Estimates for ideal, clean interfaces

A15 Nb3Au (100) grown on tetragonal Ba3SiO5 (112) by ML-r2SCAN+rVV10 (remark: this method failed a lab check: work of separation) -> work per unit area to separate the interface into two free surfaces 1.15 J m-2
cubic LaSb (100) grown on rhombohedral PdCoO2 (0001) by ML-r2SCAN+rVV10 -> work per unit area to separate the interface into two free surfaces 3.21 J m-2